Estimates, from a fitted model

Each compound, then its ML-estimated index of refraction
NiPtO2 | 2.85
NaAl(GeO3)2 | 1.74
C4P5S3Cl3 | 2.07
Li6S2ClO8F (Fm-3m) | 1.49
K7Mg4Se6IO29 | 1.58
K2Y6Mg2Se3O21 | 1.78
Cs7Ni3Cl13 | 1.59
SrSnF6 | 1.37